Estimates only: a machine-learned model predicted what each named method would give, and no value below is a calculation or measurement. Some random noise has been added.

Next is one Cu atom in place of a host Zr atom and Si occupying one O site on neighbouring sites in ZrO2, where ML-HSE06 puts the binding energy (separated minus paired, all defects neutral) at 5.11 eV.
Entry for W at an interstitial site and the Al interstitial in adjacent positions in the β-Ga2O3 lattice: ML-HSE06 binding energy (drop in energy from two distant neutral defects to one neutral pair) = -1.0 eV.
Note on hexagonal La2O3 with one Ta atom in an interstitial position sitting right next to the Cr_i defect: neutral-pair binding energy (positive when the pair is more stable than its separate neutral parts) with ML-HSE06 is about 2.4 eV.
When interstitial W at the interface of Rh2Si on Si(111) (remark: an idealized interface) is treated with ML-r2SCAN, the interfacial segregation energy is -2.77 eV.
